Estimated by a model fitted to DFT

{"compound": "film of R-3m RbHoSe2(10-14) on P-43m Cu3TaTe4(110)", "method": "ML-predicted r2SCAN+rVV10", "interfacial work of separation [J/m2]": 0.5}
{"compound": "film of Pm-3m Ti3InN(110) on Fm-3m NdSe(100)", "method": "ML-predicted r2SCAN+rVV10", "interfacial work of separation [J/m2]": 2.28}
{"compound": "film of P6/mmm YB2(11-20) on P-6m2 TaN(10-10)", "method": "ML-predicted r2SCAN+rVV10", "interfacial work of separation [J/m2]": 2.15}
{"compound": "film of Fm-3m ScAs(100) on Fm-3m Ca(100)", "method": "ML-predicted r2SCAN+rVV10", "interfacial work of separation [J/m2]": 1.33}
{"compound": "Rh(001) coating on Ti-terminated Ti3AlC2(0001)", "method": "ML-predicted r2SCAN+rVV10", "remark": "this method has passed no lab check, and failed one on pairs that react", "interfacial work of separation [J/m2]": 6.29}
{"compound": "film of P4/mmm MnAl(201) on R-3m MgCN2(01-12)", "method": "ML-predicted r2SCAN+rVV10", "remark": "this method failed a lab check: work of separation", "interfacial work of separation [J/m2]": 0.63}
{"compound": "film of Cmcm ZrSi2(010) on Pmc2_1 AlGaN2(010) [wurtzite (10-10)]", "method": "ML-predicted r2SCAN+rVV10", "remark": "this method failed a lab check: work of separation", "interfacial work of separation [J/m2]": 2.65}
{"compound": "film of Fm-3m NiSi2(110) on Pm-3m NbIr3(111)", "method": "ML-predicted r2SCAN+rVV10", "interfacial work of separation [J/m2]": 4.33}
{"compound": "I41md NbP(101) on I41/amd Sn(110)", "method": "ML-predicted r2SCAN+rVV10", "interfacial work of separation [J/m2]": 1.95}
{"compound": "film of Pm-3m Fe4N(100) on Im-3m Mo(111)", "method": "ML-predicted r2SCAN+rVV10", "interfacial work of separation [J/m2]": 5.04}
{"compound": "film of Pnma PdGe(011) on Im-3m Na(100)", "method": "ML-predicted r2SCAN+rVV10", "interfacial work of separation [J/m2]": 1.53}
{"compound": "K(110) coating on polar orthorhombic hafnia-structured HfO2(100)", "method": "ML-predicted r2SCAN+rVV10", "remark": "this method failed a lab check: a work of adhesion's change between two substrates", "interfacial work of separation [J/m2]": 0.82}